CaCu2ZrO4 (Pbcm) by ML-r²SCAN => zero-point energy 57.1 meV atom⁻¹
Co2Si3O8 (Pmn21) by ML-r²SCAN => spin wave (SW) bandwidth WSW 8.4 meV
Hf5Sc3 (Im-3m) by ML-r²SCAN => density of states at the Fermi level 1.52 per eV per atom
VGe6W (Pm-3m) by ML-r²SCAN => min(E_non-FM) − EFM -6 meV per magnetic atom
interface of AlP0.125As0.875 with Al0.6875Ga0.3125As0.625Sb0.375, coherently strained to (110)-oriented GaAs by ML-HSE06 + spin-orbit coupling => predicted band gap of AlAs0.875P0.125 2.00 eV
NaGaMo2O8 (P-3m1) by ML-r²SCAN => highest polar LO phonon frequency 1017 1/cm
RbCoBiSbIrS6 (Fmm2) by ML-r²SCAN+rVV10 shifted to the HSE06 gap => n(0) 3.00
NbOF4 (P63/m) by ML-r²SCAN+rVV10 shifted to the HSE06 gap => real part of the refractive index for E ∥ c at 589 nm 1.65
Gd3GaO (P1) by ML-r²SCAN => density of states at the Fermi level 0.422 per eV per atom
cubic perovskite SrMnO3 by ML-r²SCAN+U => highest long-wavelength LO phonon frequency ωLO 737 1/cm
RbEuSnS4 (P212121) by ML-r²SCAN+rVV10 => Debye sound velocity vD 2.05 km/s
Ti5Si4(001)/TiN(100), fit 2 by ML-r²SCAN+rVV10 => Φ(Ti5Si4) − Φ(TiN) 0.99 eV